| Formula | Space group | Case | Method | Result |
|---|---|---|---|---|
| monoclinic HfTi5N5 | #12 | (010)-oriented surface | ML-DFT-r2SCAN | r²SCAN adsorption energy of CH3 0.02 eV |
| hexagonal MgCr6Ge6 | #191 | (30-31)-oriented surface | ML-DFT-r2SCAN | meta-GGA (r2SCAN) adsorption energy for *H -0.64 eV |
| orthorhombic Fe2Ir5Si | #55 | (201)-oriented surface | ML-DFT-r2SCAN | meta-GGA (r2SCAN) adsorption energy for *O -0.06 eV |
| LaAl6Co20Si3B6 | P-3m1 | (11-21) surface | ML-RPBE | DFT (RPBE) adsorption energy for Cl* -1.56 eV |
| rhombohedral GeAs3 | #166 | (10-14)-oriented surface | an ML model of the study of adsorption in HSE06 (starting from r2SCAN's structures) | CO adsorption energy (HSE06) -0.16 eV |
| tetragonal NiAu2Zn5 | #139 | (301)-oriented surface | an ML model of the study of adsorption in HSE06+D4 (starting from r2SCAN+rVV10's structures) | HSE06-D4 E_ad of O 0.60 eV |
| TaRu3 | P3m1 | (0001) surface | ML-RPBE | DFT (RPBE) adsorption energy for N* -0.92 eV |
| triclinic Co6Ni10Ru9Rh30 | #2 | (12-2)-oriented surface | an ML model of the study of adsorption in HSE06 (starting from r2SCAN's structures) | HSE06-calculated hydrogen adsorption energy ΔE_H -0.77 eV |
| orthorhombic Ag5Au6Ge | #71 | (011)-oriented surface | ML-RPBE | DFT-RPBE CO adsorption energy -0.08 eV |
| rhombohedral Mn3V2Si6Pd7Ru | #166 | (02-21)-oriented surface | ML-BEEF-vdW, on RPBE's structures | ΔE_HCOO* (BEEF-vdW) -1.88 eV |
| AlCo7As8 | Pm | (20-1) surface | ML-RPBE | DFT (RPBE) adsorption energy for O* 0.19 eV |
| rhombohedral Mg3HfNi8 | #160 | (10-11)-oriented surface | ML-RPBE | DFT (RPBE) adsorption energy for C* 1.89 eV |
| orthorhombic vanadium(III) sulfide | #63 | (110)-oriented surface | an ML model of the study of adsorption in HSE06+D4 (starting from r2SCAN's structures) | HSE06-D4 E_ad of O 0.33 eV |
| CaAu2Ge2 | I4/mmm | (110) surface | an ML model of the study of adsorption in HSE06 (starting from r2SCAN's structures) | HSE06-calculated hydrogen adsorption energy ΔE_H -0.03 eV |
| monoclinic PdPaBr6 | #12 | (101)-oriented surface | an ML model of the study of adsorption in HSE06+D4 (starting from r2SCAN+rVV10's structures) | ΔE_ads(CO) at the HSE06-D4 level -0.56 eV |
| rhombohedral KNdTe2 | #166 | (10-14)-oriented surface | an ML model of the study of adsorption in HSE06 (starting from r2SCAN's structures) | HSE06-calculated sulfur adsorption energy ΔE_S 0.19 eV |
| trigonal Pd4SiCr | #143 | (20-21)-oriented surface | ML-RPBE | DFT (RPBE) adsorption energy for O* -0.30 eV |
| cubic YTa7Zn24Pd28Au4 | #229 | (110)-oriented surface | ML-RPBE | DFT (RPBE) adsorption energy for O* -1.48 eV |
| GaLaO3 | C2/m | (11-1) surface | an ML model of the study of adsorption in HSE06+D4 (starting from r2SCAN's structures) | ΔE_ads(OH) at the HSE06-D4 level 1.49 eV |
| orthorhombic ordered Ba0.5Ca0.5Ag | #51 | (001)-oriented surface | an ML model of the study of adsorption in HSE06+D4 (starting from r2SCAN's structures) | ΔE_ads(CO) at the HSE06-D4 level -0.86 eV |
| orthorhombic Sr3NiC6 | #38 | (115)-oriented surface | ML-DFT-r2SCAN | meta-GGA (r2SCAN) adsorption energy for *H -0.51 eV |
| hexagonal Ba2IrO4 | #189 | (10-10)-oriented surface | ML-RPBE | DFT (RPBE) adsorption energy for H* -0.92 eV |
| tetragonal Mn5Si2B | #140 | (001)-oriented surface | an ML model of the study of adsorption in HSE06+D4 (starting from r2SCAN+rVV10's structures) | ΔE_ads(CO) at the HSE06-D4 level -2.00 eV |
| tetragonal Si3W2N3 | #139 | (001)-oriented surface | an ML model of the study of adsorption in HSE06 (starting from r2SCAN's structures) | HSE06-calculated oxygen adsorption energy ΔE_O -0.42 eV |
| monoclinic Na2ZnGeO4 | #7 | (100)-oriented surface | ML-RPBE | DFT (RPBE) adsorption energy for C* 4.79 eV |
| tetragonal Ca2PtIn | #123 | (111)-oriented surface | ML-RPBE | DFT-RPBE CO adsorption energy -0.92 eV |
| Mg5Ti28Al4Ga2N33 | Cm | (11-1) surface | an ML model of the study of adsorption in HSE06+D4 (starting from r2SCAN's structures) | HSE06-D4 E_ad of N -1.10 eV |
| V3Mo3Fe | P21/m | (100) surface | ML-RPBE | DFT (RPBE) adsorption energy for H* -0.77 eV |
| orthorhombic Sc2SnB3 | #71 | (001)-oriented surface | ML-RPBE | DFT (RPBE) adsorption energy for H* -0.01 eV |
| V5Ru6Pt | Immm | (011) surface | ML-RPBE | DFT (RPBE) adsorption energy for H* -0.66 eV |
| hexagonal LaCu2 | #191 | (10-11)-oriented surface | ML-RPBE | DFT (RPBE) adsorption energy for N* -0.78 eV |
| tetragonal Y2Ga3 | #83 | (121)-oriented surface | ML-DFT-r2SCAN | meta-GGA (r2SCAN) adsorption energy for *O -2.46 eV |